formula; space group; functional; hole mass [m_e]
Ba2LaF7; Cm, No. 8; ML-r²SCAN; 10.4